This document contains no calculations or measurements, only machine-learned estimates of what each named method would give. Some random noise has been added.

Density functional theory with ML-HSE06 puts the pair binding energy for a complex of the Pt interstitial and the Li_i defect at nearest-neighbour separation in rutile TiO2 (remark: all defects neutral) at 0.2 eV.
The entry for a vacancy with one Ga on neighbouring lattice sites in silicon with an interstitial Ni atom attached records the ML-HSE06 trapping energy (energy released when the neutral cluster binds one more neutral interstitial) as 2.96 eV.
We report the ML-HSE06 association energy (energy released on pairing, with all species neutral) for a defect pair in monoclinic HfO2 with one W atom in an interstitial position next to the Mn_i defect as about 0.69 eV.
For In occupying one Si site at the interface of NbIr on SiGe(001) (remark: an idealized interface), we find the ML-r2SCAN interface segregation energy to be -0.9 eV.
Based on ML-r2SCAN, the work of separation (relaxed separated slabs minus the joined interface, per unit area, with the impurity on its preferred side) for the Nb(110)/SrO-ended SrTiO3(001) (cubic perovskite structure) junction incorporating 7.9 O atoms per square nanometre (remark: not checked against measurements) is estimated at 0.7 J/m².
